Calculated results with some random noise added

compound; symmetry; case; functional; remark; result
4H-SiC; No. 186; sulfur substitutional on carbon complexed with antisite silicon on the carbon sublattice (S_C–Si_C); approximate HSE; -; (+/0) defect level above the top of the valence band 3.11 eV
GaN; -; boron substitutional on gallium complexed with fluorine at an interstitial site (B_Ga–F_i); approximate HSE; B_Ga–F_i can rearrange into a lower defect; (0/-) defect level above the top of the valence band 2.26 eV
sapphire (Al2O3); -; carbon substitutional on aluminum complexed with a germanium substitutional on aluminum (C_Al–Ge_Al); approximate HSE; -; (2+/+) defect level above the top of the valence band 5.01 eV
monoclinic HfO2; -; lutetium substitutional on hafnium complexed with an yttrium substitutional on hafnium (Lu_Hf–Y_Hf); approximate HSE; "the host may rearrange around Lu_Hf–Y_Hf(+2); the host may rearrange around Lu_Hf–Y_Hf(+1)"; (2+/+) defect level above the top of the valence band 0.2 eV
β-Ga2O3; -; interstitial palladium (Pd_i) diffusion, net charge 0; approximate r²SCAN; -; migration energy barrier along the [0 1 0] direction 0.36 eV
rhombohedral LaAlO3; R-3c; Si on Al's site next to Si on Al's site; approximate HSE; -; pair binding energy (> 0 is attractive) for neutral pair from neutral constituents 0.19 eV
Si; -; phosphorus at a substitutional site complexed with nickel at an interstitial site (P_Si–Ni_i); approximate HSE; -; (+/0) defect level above the top of the valence band 1.02 eV
orthorhombic YF3; -; interstitial molybdenum (Mo_i) diffusion, doubly positive, unpaired electrons: 2; approximate r²SCAN; -; migration energy barrier along the [0 1 0] direction 2.19 eV
bixbyite Sc2O3; -; interstitial argon (Ar_i) diffusion, net charge 0; approximate r²SCAN; -; 3D migration energy barrier Em 2.87 eV
cubic BN; -; oxygen substitutional on nitrogen complexed with a boron vacancy (O_N–V_B); approximate HSE; -; pair binding energy (> 0 is attractive) for neutral pair from neutral constituents 6.43 eV
rutile GeO2; P42/mnm; interstitial H next to interstitial H; approximate HSE; -; pair binding energy (> 0 is attractive) for neutral pair from neutral constituents -0.72 eV
zinc-blende GaP; F-43m; Cd on Ga's site next to Cd on Ga's site; approximate HSE; -; pair binding energy (> 0 is attractive) for (Cd_Ga-Cd_Ga)^{-} formed from Cd_Ga^{-} + Cd_Ga^{-} + h⁺ 0.55 eV
ZnGaInO4; No. 10; aluminum substitutional on zinc complexed with a lithium substitutional on zinc (Al_Zn–Li_Zn), alloy with ordered site occupancy; approximate HSE; -; (+/0) defect level above the top of the valence band 0.35 eV
InP; -; interstitial ruthenium (Ru_i) diffusion, singly positive, unpaired electrons: 3; approximate r²SCAN; The search reached its limit of time before it had tried every likely hop, so a lower path is likelier than usual; 3D migration energy barrier Em 0.83 eV
diamond (C); -; sulfur-vacancy complex (S_C–V_C); approximate HSE; -; pair binding energy (> 0 is attractive) for (S_C-V_C)^{0} formed from S_C^{+} + V_C^{-} 9.56 eV
baddeleyite (ZrO2); -; yttrium substitutional on zirconium complexed with hydrogen at an interstitial site (Y_Zr–H_i); approximate HSE; -; (0/2-) defect level above the top of the valence band 4.3 eV
zircon-type HfSiO4; -; lanthanum substitutional on hafnium complexed with antisite silicon on the hafnium sublattice (La_Hf–Si_Hf); approximate HSE; the host may rearrange around La_Hf–Si_Hf(+1); pair binding energy (> 0 is attractive) for (La_Hf-Si_Hf)^{+} formed from La_Hf^{0} + Si_Hf^{+} 1.08 eV
alpha-quartz SiO2; -; carbon substitutional on silicon (C_Si); approximate HSE; "some electrons of C_Si(-2) may be the host's own; the host may rearrange around C_Si(-2)"; (0/2-) defect level below the bottom of the conduction band 0.45 eV
zinc-blende SiGe; No. 216; phosphorus substitutional on germanium complexed with fluorine at an interstitial site (P_Ge–F_i), alloy with ordered site occupancy; approximate HSE; F_i can rearrange into a lower defect; pair binding energy (> 0 is attractive) for neutral pair from neutral constituents 1.77 eV
SnO2; P42/mnm; P migration by the interstitial mechanism, rutile, charge +3; approximate HSE; At the lowest form or the saddle a carrier is only weakly bound, and spreads over much of the supercell; migration energy barrier along the [0 0 1] direction 1.63 eV
diamond-cubic Ge; Fd-3m; Bi on Ge's site next to In on Ge's site; approximate HSE; -; pair binding energy (> 0 is attractive) for (Bi_Ge-In_Ge)^{0} formed from Bi_Ge^{+} + In_Ge^{-} -0.05 eV
hexagonal La2O3; No. 164; aluminum substitutional on lanthanum complexed with hydrogen at an interstitial site (Al_La–H_i); approximate HSE; -; pair binding energy (> 0 is attractive) for neutral pair from neutral constituents 1.43 eV
ZrHfO4; No. 7; lanthanum substitutional on hafnium complexed with a lanthanum substitutional on zirconium (La_Hf–La_Zr), alloy with ordered site occupancy; approximate HSE; the host may rearrange around La_Hf–La_Zr(+1); (+/0) defect level above the top of the valence band 0.98 eV
tetragonal TiSrO3; -; interstitial gallium (Ga_i) diffusion, triply positive; approximate HSE; -; 3D migration energy barrier Em 0.39 eV
cubic Y2O3; -; fluorine substitutional on oxygen complexed with a hafnium substitutional on yttrium (F_O–Hf_Y); approximate HSE; -; (2+/0) defect level above the top of the valence band 4.59 eV
rhombohedral YOF; -; interstitial zinc (Zn_i) diffusion, doubly positive; approximate HSE; -; migration energy barrier Em parallel to the (0 0 1) plane 2.75 eV
AlN; -; vacancy-mediated arsenic diffusion on the nitrogen sublattice, singly positive; approximate HSE; -; migration energy barrier Em parallel to the (0 0 1) plane 4.83 eV